Estimated by a model fitted to DFT

Within ML-predicted HSE06 hybrid DFT, a Cu interstitial defect neighboring a substitutional S impurity in Si (silicon) is found to have a pair binding energy (energy released on pairing) for S(Si)^{0} + Cu(i)^{0} → (S(Si)-Cu(i))^{0} of 1.14 eV.
A vanadium interstitial defect neighboring Fe incorporated on the Ga sublattice in GaN (gallium nitride) was studied in ML-predicted HSE06 hybrid DFT (remark: shallow levels aren't counted), where its (+/0) level relative to the valence band maximum equals 2.37 eV.
Within ML-predicted HSE06 hybrid DFT, Sn incorporated on the Ga sublattice neighboring Nb incorporated on the Ga sublattice in monoclinic gallium oxide is found to have a pair binding energy (energy released on pairing) for Nb(Ga)^{0} + Sn(Ga)^{+} → (Nb(Ga)-Sn(Ga))^{+} of 0.02 eV.
A Ni interstitial defect neighboring N incorporated on the O sublattice in monoclinic hafnium oxide (space group P21/c) was studied in ML-HSE06 hybrid DFT, where its pair binding energy (energy released on pairing) for Fermi energy at mid-gap equals 0.7 eV.